Estimated by a model fitted to DFT

Q: What does ML-predicted HSE06 give for the (C(Ga)–S(As)) defect complex in cubic gallium(III) arsenide?
A: The binding energy (neutral pair from neutral constituents, energy cost of separating the pair) is 1.17 eV.

Task: estimate the ML-predicted HSE06 result for the (Ta(Ce)–K(i)) defect complex in cubic cerium(IV) oxide.
Answer: binding energy (Ta(Ce)^{×} + K(i)^{•} ⇌ (Ta(Ce)–K(i))^{•}, energy cost of separating the pair) 0.41 eV

Task: estimate the ML-predicted HSE06 result for the (F(S)–Nb(Mo)) defect complex in molybdenite (molybdenum(IV) sulfide) (space group P63/mmc, hexagonal).
Answer: binding energy (F(S)^{×} + Nb(Mo)′ ⇌ (F(S)–Nb(Mo))′, energy cost of separating the pair) 0.27 eV

Q: What does ML-predicted HSE06 give for the (Ga(C)–O(i)) defect complex in 4H-silicon carbide?
A: The binding energy (p-type limit, E_F = E_v, energy cost of separating the pair) is 1.27 eV.

Task: estimate the ML-predicted HSE06 result for the (B(Si)–Na(i)) defect complex in β-silicon nitride.
Answer: binding energy (B(Si)′ + Na(i)′ ⇌ (B(Si)–Na(i))′′, energy cost of separating the pair) -0.03 eV

Task: estimate the ML-estimated HSE06 result for Li on Ga's site next to Y on Ga's site in wurtzite GaN (space group P63mc).
Answer: binding energy (Li(Ga)^{×} + Y(Ga)^{×} ⇌ (Li(Ga)–Y(Ga))^{×}, energy cost of separating the pair) 0.35 eV

Q: What does estimated HSE06 give for the (C(Al)–Y(Al)) defect complex in wurtzite aluminum nitride (space group P63mc, hexagonal)?
A: The binding energy (C(Al)^{×} + Y(Al)^{×} ⇌ (C(Al)–Y(Al))^{×}, energy cost of separating the pair) is 0.87 eV.

Task: estimate the ML-predicted HSE06 result for the (Mg(Hf)–F(i)) defect complex in monoclinic HZO (space group Pc, monoclinic) (ordered alloy phase).
Answer: binding energy (neutral pair from neutral constituents, energy cost of separating the pair) 0.72 eV

Q: What does ML-estimated HSE06 give for the (As(In)–P(In)) defect complex in c-indium sesquioxide?
A: The binding energy (As(In)^{••} + P(In)^{••} ⇌ (As(In)–P(In))^{••••}, energy cost of separating the pair) is -0.26 eV.

Q: What does surrogate HSE06 give for the Cl interstitial adjacent to the vanadium interstitial in diamond cubic silicon (space group Fd-3m, cubic)?
A: The binding energy (Cl(i)^{•} + vanadium(i)^{×} ⇌ (Cl(i)–vanadium(i))^{•}, energy cost of separating the pair) is 1.07 eV.

Q: What does estimated HSE06 give for Sn on Ga's site next to Zn on Ga's site in zinc-blende GaP (space group F-43m)?
A: The binding energy (neutral pair from neutral constituents, energy cost of separating the pair) is 2.6 eV.

Q: What does estimated HSE06 give for the (F(Se)–N(Se)) defect complex in cubic zinc(II) selenide?
A: The binding energy (F(Se)^{•} + N(Se)′ ⇌ (F(Se)–N(Se))^{×}, energy cost of separating the pair) is 0.53 eV.

Task: estimate the ML-estimated HSE06 result for the (Li(Al)–Si(Al)) defect complex in corundum (aluminium oxide).
Answer: binding energy (E_F = E_v + E_g/2, energy cost of separating the pair) 1.14 eV

Task: estimate the estimated HSE06 result for the (Ti(Hf)–Co(i)) defect complex in baddeleyite-type hafnium dioxide.
Answer: binding energy (Ti(Hf)′ + Co(i)′ ⇌ (Ti(Hf)–Co(i))′′, energy cost of separating the pair) 0.42 eV

Q: What does surrogate HSE06 give for Cu on Zn's site next to Si on S's site in zinc-blende ZnS (space group F-43m)?
A: The binding energy (Cu(Zn)^{×} + Si(S)^{••} ⇌ (Cu(Zn)–Si(S))^{••}, energy cost of separating the pair) is 1.46 eV.

Task: estimate the ML-estimated HSE06 result for As on Ge's site next to interstitial Be in diamond-cubic Ge (space group Fd-3m).
Answer: binding energy (n-type limit, E_F = E_c, energy cost of separating the pair) 0.42 eV

Task: estimate the estimated HSE06 result for the (Ag(Ge)–Ga(Si)) defect complex in zinc blende GeSi (space group F-43m, cubic) (ordered alloy phase).
Answer: binding energy (E_F = E_v + E_g/2, energy cost of separating the pair) 0.24 eV

Task: estimate the ML-predicted HSE06 result for the (As(In)–O(i)) defect complex in CuAu-I ordered As2GaIn (ordered alloy phase).
Answer: binding energy (E_F = E_v + E_g/2, energy cost of separating the pair) 0.37 eV

Q: What does ML-predicted HSE06 give for the (O(C)–Be(i)) defect complex in diamond (carbon)?
A: The binding energy (O(C)^{×} + Be(i)^{•} ⇌ (O(C)–Be(i))^{•}, energy cost of separating the pair) is 2.42 eV.

Q: What does surrogate HSE06 give for the (P(Zn)–W(In)) defect complex in monoclinic IGZO (space group P2/m, monoclinic) (ordered alloy phase)?
A: The binding energy (n-type limit, E_F = E_c, energy cost of separating the pair) is -0.18 eV.

Q: What does ML-HSE06 give for the (Al(Mg)–Ti(Mg)) defect complex in periclase (magnesia)?
A: The binding energy (E_F = E_v + E_g/2, energy cost of separating the pair) is -0.38 eV.

Task: estimate the ML-estimated HSE06 result for the (Be(Ge)–Zn(Ge)) defect complex in alpha-quartz germanium oxide.
Answer: binding energy (Fermi level at the host's own trapped hole's level, energy cost of separating the pair) 1.13 eV

Q: What does ML-predicted HSE06 give for the (As(Ti)–Te(O)) defect complex in anatase (titania)?
A: The binding energy (As(Ti)^{•} + Te(O)^{••} ⇌ (As(Ti)–Te(O))^{•••}, energy cost of separating the pair) is 0.44 eV.

Task: estimate the ML-HSE06 result for N on O's site next to Se on O's site in alpha-quartz SiO2 (space group P3221).
Answer: binding energy (N(O)^{•} + Se(O)^{•} ⇌ (N(O)–Se(O))^{••}, energy cost of separating the pair) 1.52 eV